Learned estimates of DFT results for real and hypothetical materials

- crystalline HfLu on amorphous HfO2 with 2 O/nm² between them: ML-r²SCAN (remark: a learned potential made the glass; this method failed a lab check) effective work function 3.4 eV